Properties predicted by machine learning for known or invented materials

Formula & Space group & Case & Theory & Remark & Result \\
\hline
Ba2Ti4O9F2 & No. 12 & Ba-site Mg (Mg_{Ba}), under the most favorable growth conditions for the defect & ML-r²SCAN with HSE06 band edges & further charges may be stable & formation energy with Fermi level in mid gap 1.59 eV \\
Ruddlesden–Popper Ba3Zr2O7 & - & O-site F (F_{O}), under the most favorable growth conditions for the defect & ML-r²SCAN with HSE06 band edges & further charges may be stable & formation energy with Fermi level in mid gap -1.39 eV \\
Cd2TeSe & No. 115 & Se-site Bi (Bi_{Se}) & an ML model of the study of a defect (r²SCAN+rVV10, against HSE06's band edges) & further charges may be stable & defect's formation energy in mid-gap, under the growth that favours it 1.17 eV \\
MgHf(SO4)3 & No. 161 & Hf antisite on the S site (Hf_{S}), under the most favorable growth conditions for the defect & ML-r²SCAN with HSE06 band edges & further charges may be stable & formation energy with Fermi level in mid gap 2.73 eV \\
Zn4O3Se & No. 215 & Se interstitial (Se_{i}), under the most favorable growth conditions for the defect & ML-r²SCAN+rVV10 with HSE06 band edges & further charges may be stable & formation energy with Fermi level in mid gap 3.14 eV \\
AgGeSbO5 & C2/c & Ga on Ge's site, in the growth that favours it most & ML-r²SCAN with HSE06 band edges & further charges may be stable & formation energy with Fermi level in mid gap 0.92 eV \\
WSeS & P63mc & interstitial Se, in the growth that favours it most & ML-r²SCAN+rVV10 with HSE06 band edges & further charges may be stable & formation energy with Fermi level in mid gap 4.00 eV \\
SiO2 & No. 60 & Si vacancy (V_{Si}), under the most favorable growth conditions for the defect & ML-r²SCAN with HSE06 band edges & further charges may be stable & formation energy with Fermi level in mid gap 3.56 eV \\
Cd4BeSe5 & I-4 & In on Cd's site, in the growth that favours it most & ML-r²SCAN+rVV10 with HSE06 band edges & further charges may be stable & formation energy with Fermi level in mid gap -0.30 eV \\
MgCdGe2As4 & No. 82 & Mg antisite on the Ge site (Mg_{Ge}), under the most favorable growth conditions for the defect & ML-r²SCAN+rVV10 with HSE06 band edges & further charges may be stable & formation energy with Fermi level in mid gap 1.35 eV \\
Cu2AsGaS4 & I-4 & Ga on As's site, in the growth that favours it most & ML-r²SCAN with HSE06 band edges & further charges may be stable & formation energy with Fermi level in mid gap 0.62 eV \\
SnGe3Te4 & No. 160 & B interstitial defect (B_{i}) & an ML model of the study of a defect (r²SCAN+rVV10, against HSE06's band edges) & further charges may be stable & defect's formation energy in mid-gap, under the growth that favours it 2.89 eV \\
Ge4Te3S & No. 13 & S-site N (N_{S}), under the most favorable growth conditions for the defect & ML-r²SCAN+rVV10 with HSE06 band edges & further charges may be stable & formation energy with Fermi level in mid gap 1.58 eV \\
copper cadmium gallium sulfide (CuCdGaS3) & No. 8 & Cu-site Rh (Rh_{Cu}), under the most favorable growth conditions for the defect & ML-r²SCAN with HSE06 band edges & further charges may be stable & formation energy with Fermi level in mid gap 1.67 eV \\
Na3SbS3 & No. 217 & Sb interstitial (Sb_{i}), under the most favorable growth conditions for the defect & ML-r²SCAN with HSE06 band edges & further charges may be stable & formation energy with Fermi level in mid gap 2.56 eV \\
Ca4HfZr3S12 & R3 & P on S's site & an ML model of the study of a defect (r²SCAN, against HSE06's band edges) & further charges may be stable & defect's formation energy in mid-gap, under the growth that favours it 1.83 eV \\
strontium calcium oxide (Sr2CaO3) & No. 164 & Ca-site Fe (Fe_{Ca}), under the most favorable growth conditions for the defect & ML-r²SCAN with HSE06 band edges & further charges may be stable & formation energy with Fermi level in mid gap 1.46 eV \\
lithium indium sulfide (LiInS2) & No. 227 & S interstitial (S_{i}), under the most favorable growth conditions for the defect & ML-r²SCAN with HSE06 band edges & further charges may be stable & formation energy with Fermi level in mid gap 1.75 eV \\
CaGeO3 & No. 62 & Na interstitial defect (Na_{i}) & an ML model of the study of a defect (r²SCAN, against HSE06's band edges) & further charges may be stable & defect's formation energy in mid-gap, under the growth that favours it 3.72 eV \\
BiNbO4 & I41/a & Bi vacancy, in the growth that favours it most & ML-r²SCAN with HSE06 band edges & further charges may be stable & formation energy with Fermi level in mid gap 1.09 eV \\
BaY2Si2O7F2 & P-1 & V on Si's site, in the growth that favours it most & ML-r²SCAN with HSE06 band edges & further charges may be stable & formation energy with Fermi level in mid gap 0.60 eV \\
Sr3B2S6 & No. 15 & H interstitial defect (H_{i}), under the most favorable growth conditions for the defect & ML-r²SCAN with HSE06 band edges & further charges may be stable & formation energy with Fermi level in mid gap 1.46 eV \\
sodium bismuth sulfide (NaBiS2) & No. 166 & Bi-site Pm (Pm_{Bi}), under the most favorable growth conditions for the defect & ML-r²SCAN+rVV10 with HSE06 band edges & further charges may be stable & formation energy with Fermi level in mid gap 0.07 eV \\
yttrium tantalum oxide (YTaO4) & No. 15 & H interstitial defect (H_{i}) & an ML model of the study of a defect (r²SCAN, against HSE06's band edges, with one trapped carrier's self-interaction removed) & further charges may be stable & defect's formation energy in mid-gap, under the growth that favours it 0.97 eV \\